Output of a DFT surrogate for possibly hypothetical materials

When the (011) facet of Ca3Ge12O29(BO3) [P1, No. 1] is calculated with ML-r2SCAN, the surface energy is 0.86 J/m².
We ran ML-r2SCAN+rVV10 on melt-quenched amorphous B72H22Ti6 (mass density 1.439 g cm⁻³) (remark: a learned potential made the glass) and found that its formation energy is 0.02 eV atom⁻¹.